| Compound | Method | Remark | Estimated Tauc optical gap [eV] |
|---|---|---|---|
| amorphous La55B45 oxynitride with 55% N | ML-r²SCAN with HSE06's shift | a learned potential made the glass; this method failed a lab check | 3.4 |
| a-Si0.47La0.44P0.09O1.82 | ML-r²SCAN with HSE06's shift | a learned potential made the glass; this method failed a lab check | 6.4 |
| a-As0.35Te0.35Ge0.3 | ML-r²SCAN with HSE06's shift | a learned potential made the glass; this method failed a lab check | 0.5 |
| a-Si0.59Y0.41O1.79 | ML-r²SCAN with HSE06's shift | a learned potential made the glass; this method failed a lab check | 6.4 |